Machine-learning estimates, not calculations

We ran ML-r2SCAN+rVV10 on β-Mo2N(001) on a TiO2(100) [P42/mnm] substrate (remark: this method failed a lab check: work of separation) and found that its work of separation W_sep is 1.8 J/m^2.